Estimated by a model fitted to DFT

- zincite (ZnO), empty O lattice site next to Co at an interstitial site: ML-predicted HSE06 (remark: shallow levels aren't counted) charge transition level (+4/+3) below the conduction band minimum 2.2 eV
- alpha-Al2O3, Be_Al-O_i pair: surrogate HSE06 (remark: shallow levels aren't counted) transition level below conduction band (+2/+1) 7.61 eV
- monoclinic ZrO2, 1NN complex of a single F atom replacing O with the Fe interstitial: ML-HSE06 (remark: shallow levels aren't counted) ε(+4/+3) measured down from the conduction band edge 3.77 eV
- diamond cubic Si in Fd-3m, Te on Si's site next to interstitial vanadium (V, which isn't a vacancy): surrogate HSE06 hybrid DFT (remark: shallow levels aren't counted) (+1/0) defect level below the bottom of the conduction band 0.09 eV
- HfO2 in Pca21, one W atom in place of a host Hf atom with Br on the O sublattice as its nearest neighbour: surrogate HSE06 (remark: shallow levels aren't counted) transition level below conduction band (0/-2) 1.29 eV
- bulk 2H-MoS2, Nb at a site normally held by Mo adjacent to the Ca_Mo substitutional defect: ML-HSE06 (remark: shallow levels aren't counted) -2/-3 transition level relative to the CBM (downward) 0.29 eV
- hexagonal GaN, Ga vacancy in the first coordination shell of the Mg_Ga substitutional defect: surrogate HSE06 (remark: shallow levels aren't counted) energy of the -3/-4 transition below the conduction band bottom 0.28 eV
- rutile SnO2, C at a site normally held by O and a single Mg atom replacing Sn on neighbouring sites: ML-estimated HSE06 (remark: shallow levels aren't counted) energy of the +2/0 transition below the conduction band bottom 0.34 eV